{"formula": "tetragonal MgCa₄La₃", "sg": "P4/mmm", "xc": "ML-r2SCAN", "bulk modulus [GPa]": 22.6}
{"formula": "tetragonal Al₂Os₂Si", "sg": "I4/mmm", "xc": "ML-r2SCAN", "bulk modulus [GPa]": 243}